Estimates, from a fitted model

# ML-estimated band gap [eV]; ML-estimated energy of formation [eV atom⁻¹]; ML-estimated volume per atom [Å³ per atom]; ML-estimated bulk modulus K [gigapascals]; ML-estimated θ_D [K]
Cu₀.₇₈In₀.₄₆Ga₀.₅₄Se₂, 1.30 -0.58 23.4 55 237
Ba₂NdInO₆, 3.72 -2.8 16.17 121 371
GaAs₀.₉Sb₀.₁, 1.13 -0.38 23.2 72 333
Os₀.₉₆Ru₀.₀₄O₂, 0.69 -1.0 10.72 291 459
cubic Cd₀.₉₈Mg₀.₀₂Te (F4̄3m), 1.58 -0.52 33.3 41.3 159
K₂YErTe₂S₂, 2.76 -1.9 30.0 38.3 232
Cs₄HgHSe₃.₂S₀.₈O₀.₅, 1.83 -1.0 34.5 15.3 116
trigonal Cs₃Bi₁.₉₄Sb₀.₀₆Cl₉ (P321), 3.07 -1.6 33.8 13.0 139
In₁.₀₆Ga₀.₉₄CuS₃.₅, 1.88 -0.73 21.2 60 284
Bi₀.₁Al₁.₉O₃, 6.14 -3.3 9.37 204 796
La₂Mo₀.₅Te₀.₅O₆, 3.23 -2.9 14.34 109 363
NaPrS2, 3.33 -2.1 24.4 44.2 294
Gd₂FeCr₀.₈Rh₀.₂O₆, 1.68 -2.9 11.48 180 456
Li0.8Zn0.19Ga0.2Ge1.81N3 (Cmc21), 3.61 -0.49 11.39 142 620
CoFPbSe, 0.98 -1.0 18.20 60 192
Cs₂NaBi(IBr₂)₂, 2.32 -1.4 39.8 14.4 125
Tl₂Pb₃C₃O₉F₂, 3.83 -1.5 15.03 50 216
TiCo₀.₅Ni₀.₅O₃, 2.26 -2.5 10.25 179 565
CuIr₀.₃₃Pt₁.₆₇Se₄, 0.40 -0.32 19.85 86 209
BeAg₂SnSe₄, 1.63 -0.42 23.9 52 202
Sn₃Ir₄Se₁₁, 0.81 -0.46 22.2 63 212
orthorhombic Dy₂Se₃ (Pnma), 1.91 -2.1 24.4 75 239
Nd0.1Sb1.9S3, 1.59 -0.38 24.5 29.6 217
RbSe, 1.89 -1.1 39.7 16.3 150